Surrogate-model predictions

Compound; Symmetry; Case; Method; Remark; Result
HfZrO4; Pc; C on O's site next to Cu on Hf's site, an ordered alloy; ML-predicted HSE06 hybrid DFT; shallow levels aren't counted; ε(5+/4+) − E_v 1.06 eV
baddeleyite (zirconium(IV) oxide); -; B–In complex (B_Zr–In_Zr); estimated HSE06 hybrid DFT; -; complex binding energy (energy cost of separating the pair) for B_Zr^{+} + In_Zr^{0} → (B_Zr–In_Zr)^{+} 1.26 eV
zincblende zinc monoselenide; F-43m, No. 216; Be–Fe complex (Be_Zn–Fe_i); ML-predicted HSE06 hybrid DFT; -; complex binding energy (energy cost of separating the pair) for E_F at midgap 0.24 eV
calcium difluoride; Fm-3m, No. 225; Sc hopping between interstitial positions, fluorite-type, q=+3; ML-estimated r2SCAN meta-GGA; -; migration barrier 2.14 eV
4H-carborundum; -; B–K complex (B_Si–K_C); ML-predicted HSE06 hybrid DFT; shallow levels aren't counted; ε(2-/3-) − E_v 2.75 eV
alpha-aluminum(III) oxide; R-3c, No. 167; Cu–H complex (Cu_i–H_i); estimated HSE06 hybrid DFT; shallow levels aren't counted; ε(3+/2+) − E_v 2.17 eV
2H-WSe2; P63/mmc; Li on W's site next to Ta on W's site; surrogate HSE06 hybrid DFT; -; complex binding energy (energy cost of separating the pair) for Li_W^{+} + Ta_W^{-} + h⁺ → (Li_W–Ta_W)^{+} 0.79 eV
C-type yttrium sesquioxide; -; As–Ge complex (As_O–Ge_Y); surrogate HSE06 hybrid DFT; -; complex binding energy (energy cost of separating the pair) for As_O^{-} + Ge_Y^{-} → (As_O–Ge_Y)^{2-} 1.06 eV
cubic scandium sesquioxide; Ia-3, No. 206; F–Ni complex (F_O–Ni_Sc); surrogate HSE06 hybrid DFT; shallow levels aren't counted; ε(2+/+) − E_v 0.58 eV
alpha-quartz silicon(IV) oxide; -; Hf–Li complex (Hf_Si–Li_Si); ML-predicted HSE06 hybrid DFT; shallow levels aren't counted; E_c − ε(0/-) 5.68 eV
sinoite (disilicon dinitride oxide); -; As–Se complex (As_N–Se_O); ML-estimated HSE06 hybrid DFT; -; complex binding energy (energy cost of separating the pair) for E_F at midgap 0.21 eV
polar orthorhombic hafnium(IV) oxide; Pca2_1, No. 29; La–W complex (La_Hf–W_Hf); ML-predicted HSE06 hybrid DFT; shallow levels aren't counted; E_c − ε(5-/7-) 0.16 eV
wurtzite gallium mononitride; P6_3mc, No. 186; vacancy–Li complex (Vac_N–Li_i); estimated HSE06 hybrid DFT; -; complex binding energy (energy cost of separating the pair) for E_F at midgap -0.19 eV
zincblende zinc telluride; -; O–H complex (O_Te–H_i); ML-estimated HSE06 hybrid DFT; -; complex binding energy (energy cost of separating the pair) for O_Te^{0} + H_i^{+} → (O_Te–H_i)^{+} 0.9 eV
diamond (carbon); -; Sn–F complex (Sn_C–F_i); ML-estimated HSE06 hybrid DFT; shallow levels aren't counted; E_c − ε(0/-) 4.3 eV
red copper oxide; Pn-3m, No. 224; Ag hopping between interstitial positions, cuprite, q=+2; surrogate r2SCAN meta-GGA; -; migration barrier 0.45 eV